Compound & Space group & Functional & Estimated dE_g/d ln V [eV] \\
\hline
Cs$_6$Ba$_4$LiGa$_2$Sb$_7$ & No. 69 & ML-r2SCAN+rVV10 & 0.4 \\